Formula  Space group  Theory  Electronic contribution to the dielectric constant
lanthanum copper indium oxide (LaCu2InO5)  P21/m  ML-hybrid DFT (HSE06)  4.6
RbY(SeO3)Br2  P-1  ML-DFT (r2SCAN)  2.9